Ba3Ge2 in P4/mbm
functional: ML-r²SCAN
sunlight absorbed by an opaque piece: 58.5 %

BaMg2 in I41/amd
functional: ML-r²SCAN
sunlight absorbed by an opaque piece: 32.6 %

Ba3Ir2In3 intermetallic in No. 12
functional: ML-r²SCAN
sunlight absorbed by an opaque piece: 45.4 %

La8SiI3Te4 in No. 166
functional: ML-r2SCAN+rVV10
sunlight absorbed by an opaque piece: 59.8 %

NiCo2VZr2B2 in No. 38
functional: ML-r²SCAN
sunlight absorbed by an opaque piece: 42.4 %

SrRh3 intermetallic in No. 59
functional: ML-r²SCAN
sunlight absorbed by an opaque piece: 36.0 %

Nb9Ir4Ru2Au9 intermetallic in No. 4
functional: ML-r²SCAN
sunlight absorbed by an opaque piece: 38.6 %

ScPdSb (scandium palladium antimonide) in No. 84
functional: ML-r²SCAN
sunlight absorbed by an opaque piece: 52.8 %

Sr2Au2SbAs in P-6m2
functional: ML-r2SCAN+rVV10
sunlight absorbed by an opaque piece: 57.4 %

ScCoAlIn in F-43m
functional: ML-r²SCAN
sunlight absorbed by an opaque piece: 45.5 %

Co2RhAl4Si2 (cobalt rhodium aluminum silicide) in No. 139
functional: ML-r²SCAN
sunlight absorbed by an opaque piece: 47.4 %

SrAu3In2 intermetallic in No. 194
functional: ML-r²SCAN
sunlight absorbed by an opaque piece: 29.7 %